# Approximate values from a learned model for known or invented materials (not calculations)

When trigonal SrMg2As2(0001) on top of cubic ScPd3(111) is calculated with ML-r2SCAN+rVV10 (remark: this method failed a lab check), the work of separation is 1.96 J/m².

We ran ML-r2SCAN with HSE06 band edges on interstitial H in Ba2GaTaO6 (space group Fm-3m) (in the growth that favours it most) (remark: further charges may be stable) and found that its formation energy with Fermi level in mid gap is 1.54 eV.

We ran ML-r2SCAN+rVV10 on tetragonal AlInAs2(100) [zincblende (110)] on top of cubic sodium selenide (111) (remark: this method failed a lab check) and found that its work of separation is 0.28 J/m².

When cubic Cu3Au(111) on top of fluorite thorium dioxide (111) is calculated with ML-r2SCAN+rVV10 (remark: this method failed a lab check), the work of separation is 0.90 J/m².

When MgPrPo6 (space group Amm2) is calculated with ML-r2SCAN+rVV10, the plasma frequency is 5.88 eV.

We ran ML-HSE06, on the structure from r2SCAN on TiPo2H3O8 (space group C2/c) and found that its electronic permittivity in HSE06 is 4.56.

When CsSc(TeO3)2 (space group P-4m2) is calculated with ML-r2SCAN meta-GGA (remark: without LO-TO splitting), the highest zone-center phonon frequency is 813 cm⁻¹.

When a neutral N vacancy in BaFeN2 (space group Cmce) (N-rich) is calculated with ML-r2SCAN meta-GGA, the formation energy is 1.16 eV.

We ran ML-r2SCAN meta-GGA on Cs2Ce(GaO3)2 (space group R-3m) and found that its estimated band gap is 2.27 eV.

When a dilute Zn impurity in omega-Hf is calculated with ML-r2SCAN meta-GGA, the heat of solution from its element is 0.07 eV.

We ran ML-HSE06 hybrid DFT on the potassium silver thorium chloride KAgThCl6 (space group P-1) and found that its estimated band gap is 4.95 eV.

We ran ML-r2SCAN meta-GGA on a dilute Sr impurity in Ga (space group I4/mmm) and found that its heat of solution from its element is -0.08 eV.